Formula	Functional	Remark	Conduction-edge offset (insulator relative to the semiconductor) [eV]
amorphous Ge0.9Be0.1O1.9 on Si	ML-r2SCAN with hybrid band edges	a learned potential made the glass; this method failed a lab check	0.71
amorphous Si0.8Hf0.2O2 on monolayer MoTe2	ML-r2SCAN with hybrid band edges	a learned potential made the glass; this method failed a lab check	2.29
amorphous Tm$_{0.9}$Zn$_{0.1}$O$_{1.45}$/GaN heterojunction	ML-r2SCAN with hybrid band edges	a learned potential made the glass; this method failed a lab check; 4f levels left out	1.18
amorphous Al$_{0.6}$B$_{0.4}$O$_{1.5}$/4H-SiC heterojunction	ML-r2SCAN with hybrid band edges	a learned potential made the glass; this method failed a lab check	1.74
amorphous ZrS2 on Ge	ML-r2SCAN with hybrid band edges	a learned potential made the glass; this method failed a lab check	1.25
amorphous Hf$_{0.8}$Ba$_{0.2}$O$_{1.8}$/GaN heterojunction	ML-r2SCAN with hybrid band edges	a learned potential made the glass; this method failed a lab check	1.99
amorphous Dy$_{0.7}$Zr$_{0.3}$O$_{1.41}$N$_{0.16}$/GaN heterojunction	ML-r2SCAN with hybrid band edges	a learned potential made the glass; this method failed a lab check; 4f levels left out	1.37
amorphous Sr0.8Si0.2O1.2 on GaSb	ML-r2SCAN with hybrid band edges	a learned potential made the glass; this method failed a lab check	1.95
amorphous Ti$_{0.8}$Tb$_{0.2}$O$_{1.9}$/InAs heterojunction	ML-r2SCAN with hybrid band edges	a learned potential made the glass; this method failed a lab check; 4f levels left out	2.16
amorphous Nd$_{0.7}$In$_{0.3}$O$_{1.5}$/4H-SiC heterojunction	ML-r2SCAN with hybrid band edges	a learned potential made the glass; this method failed a lab check; 4f levels left out	-0.95
amorphous Si1O0.44N1.04 on SiGe	ML-r2SCAN with hybrid band edges	a learned potential made the glass; this method failed a lab check	2.51
amorphous Al$_{0.9}$Er$_{0.1}$O$_{1.5}$/4H-SiC heterojunction	ML-r2SCAN with hybrid band edges	a learned potential made the glass; this method failed a lab check; 4f levels left out	0.94
amorphous TiSiO$_4$/GaN heterojunction	ML-r2SCAN with hybrid band edges	a learned potential made the glass; this method failed a lab check	1.67
amorphous Hf$_{0.8}$N$_{0.2}$O$_{2.1}$/Ge heterojunction	ML-r2SCAN with hybrid band edges	a learned potential made the glass; this method failed a lab check	2.28
amorphous B$_{0.5}$Ti$_{0.5}$O$_{1.07}$N$_{0.46}$/InGaAs$_2$ heterojunction	ML-r2SCAN with hybrid band edges	a learned potential made the glass; this method failed a lab check	1.76
amorphous Ca$_{0.7}$Al$_{0.3}$O$_{1.15}$/GaN heterojunction	ML-r2SCAN with hybrid band edges	a learned potential made the glass; this method failed a lab check	1.54
amorphous Ta$_{0.8}$Hf$_{0.2}$O$_{2.4}$/3C-SiC heterojunction	ML-r2SCAN with hybrid band edges	a learned potential made the glass; this method failed a lab check	1.45
amorphous Ta$_{0.9}$Zr$_{0.1}$O$_{2.45}$/GaN heterojunction	ML-r2SCAN with hybrid band edges	a learned potential made the glass; this method failed a lab check	1.26
amorphous Hf$_{0.6}$Sc$_{0.4}$O$_{1.8}$/SiGe$_3$ heterojunction	ML-r2SCAN with hybrid band edges	a learned potential made the glass; this method failed a lab check	2.38
amorphous Ho$_{0.8}$Zr$_{0.2}$O$_{1.37}$N$_{0.15}$/Si heterojunction	ML-r2SCAN with hybrid band edges	a learned potential made the glass; this method failed a lab check; 4f levels left out	1.50
amorphous Si$_{0.6}$Hf$_{0.4}$O$_{1.71}$N$_{0.19}$/SiGe$_3$ heterojunction	ML-r2SCAN with hybrid band edges	a learned potential made the glass; this method failed a lab check	2.95
amorphous Sc$_2$O$_3$/GaAs heterojunction	ML-r2SCAN with hybrid band edges	a learned potential made the glass; this method failed a lab check	1.92
amorphous Er0.5Ta0.5O1.22N0.52 on GaN	ML-r2SCAN with hybrid band edges	a learned potential made the glass; this method failed a lab check; 4f levels left out	0.92
amorphous Nb$_2$Ge$_2$O$_9$/GaN heterojunction	ML-r2SCAN with hybrid band edges	a learned potential made the glass; this method failed a lab check	1.16
amorphous La$_{0.7}$Ti$_{0.3}$ON$_{0.43}$/4H-SiC heterojunction	ML-r2SCAN with hybrid band edges	a learned potential made the glass; this method failed a lab check	-0.07
amorphous Si$_{0.7}$Er$_{0.3}$O$_{1.85}$/InP heterojunction	ML-r2SCAN with hybrid band edges	a learned potential made the glass; this method failed a lab check; 4f levels left out	3.73
amorphous Zr0.7Tb0.3O1.85 on GaN	ML-r2SCAN with hybrid band edges	a learned potential made the glass; this method failed a lab check; 4f levels left out	1.40
amorphous La$_{0.5}$Ti$_{0.5}$O$_{1.5}$N$_{0.17}$/InAlAs$_2$ heterojunction	ML-r2SCAN with hybrid band edges	a learned potential made the glass; this method failed a lab check	1.25
amorphous TiZrO$_4$/InSb heterojunction	ML-r2SCAN with hybrid band edges	a learned potential made the glass; this method failed a lab check	2.06
amorphous Ta$_{0.8}$Si$_{0.2}$O$_{2.06}$N$_{0.23}$/GaN heterojunction	ML-r2SCAN with hybrid band edges	a learned potential made the glass; this method failed a lab check	1.23
amorphous Ga$_{0.7}$Lu$_{0.3}$O$_{0.91}$N$_{0.39}$/GaN heterojunction	ML-r2SCAN with hybrid band edges	a learned potential made the glass; this method failed a lab check	0.39
amorphous Nb0.6Ti0.4O1.4N0.6 on 4H-SiC	ML-r2SCAN with hybrid band edges	a learned potential made the glass; this method failed a lab check	-0.82